Estimates for ideal, clean interfaces

CoGe(001) [C2/m]/Cu(100) [Fm-3m] interface
functional: ML-predicted r²SCAN+rVV10
work of separation: 2.9 J/m²

ZnAl2O4(110) [Fd-3m]/BeTe(110) [F-43m] interface
functional: ML-predicted r²SCAN+rVV10
work of separation: 1.6 J/m²

Mn2Au(001) [I4/mmm]/SrS(100) [Fm-3m] interface
functional: ML-predicted r²SCAN+rVV10
remark: this method failed a lab check: work of separation
work of separation: 0.9 J/m²

Pnma GeSe(100) on R-3m Al4C3(0001)
functional: ML-predicted r²SCAN+rVV10
work of separation: 0.6 J/m²

F-43m AlP(110) on I41/a CaMoO4(101)
functional: ML-predicted r²SCAN+rVV10
work of separation: 0.6 J/m²

Pt3Si(10-1) [C2/m]/YTaO4(001) [P2/c] interface
functional: ML-predicted r²SCAN+rVV10
remark: this method failed a lab check: work of separation
work of separation: 1.2 J/m²

Fd-3m YNi2(110) on Fd-3m MgCu2(100)
functional: ML-predicted r²SCAN+rVV10
work of separation: 2.9 J/m²

Cu3Sn(001) [Pmmn]/Nb2Se(001) [C2/m] interface
functional: ML-predicted r²SCAN+rVV10
work of separation: 1.2 J/m²

HfMo2(100) [Fd-3m]/Au(111) [Fm-3m] interface
functional: ML-predicted r²SCAN+rVV10
work of separation: 3.9 J/m²

Ag3Sn(001) [Pmmn]/AlN(10-10) [P63mc] interface
functional: ML-predicted r²SCAN+rVV10
remark: this method failed a lab check: work of separation
work of separation: 1.7 J/m²

P63/mmc Ta2GaC(0001) on Pnma BiCuS2(001)
functional: ML-predicted r²SCAN+rVV10
remark: this method failed a lab check: work of separation
work of separation: 3.1 J/m²

CoGa3(001) [P42/mnm]/LiTl(110) [Pm-3m] interface
functional: ML-predicted r²SCAN+rVV10
work of separation: 1.8 J/m²

IrSi(011) [Pnma]/NaInS2(10-11) [R-3m] interface
functional: ML-predicted r²SCAN+rVV10
remark: this method failed a lab check: work of separation
work of separation: 0.9 J/m²

CuAl2(101) [I4/mcm]/Ir2P(100) [Fm-3m] interface
functional: ML-predicted r²SCAN+rVV10
work of separation: 5.2 J/m²

P63/mmc Ho(10-10) on C2/m CoGe(001)
functional: ML-predicted r²SCAN+rVV10
work of separation: 4.1 J/m²

Pt3Si(11-1) [C2/m]/SmRh(110) [Pm-3m] interface
functional: ML-predicted r²SCAN+rVV10
work of separation: 3.3 J/m²

YTaO4(010) [P2/c]/AlN(0001)A [P63mc] interface
functional: ML-predicted r²SCAN+rVV10
work of separation: 1.7 J/m²

ScPt(111) [Pm-3m]/Co2MnSi(110) [Fm-3m] interface
functional: ML-predicted r²SCAN+rVV10
work of separation: 3.3 J/m²

MgF2(100) [P42/mnm]/Ca3PN(100) [Pm-3m] interface
functional: ML-predicted r²SCAN+rVV10
work of separation: 1 J/m²

Fe(110) [Im-3m]/BaCO3(101) [Pnma] interface
functional: ML-predicted r²SCAN+rVV10
remark: this method failed a lab check: work of separation
work of separation: 0.7 J/m²

ZrAl3(001) [I4/mmm]/ThTe(110) [Pm-3m] interface
functional: ML-predicted r²SCAN+rVV10
work of separation: 1.8 J/m²

ScAl3(100) [Pm-3m]/LaTe(100) [Fm-3m] interface
functional: ML-predicted r²SCAN+rVV10
work of separation: 1.3 J/m²

ZnSiAs2(100) [I-42d]/SrTiN2(001) [P4/nmm] interface
functional: ML-predicted r²SCAN+rVV10
work of separation: 0.4 J/m²

ZrGe2(021) [Cmcm]/LaRh2(110) [Fd-3m] interface
functional: ML-predicted r²SCAN+rVV10
work of separation: 3.1 J/m²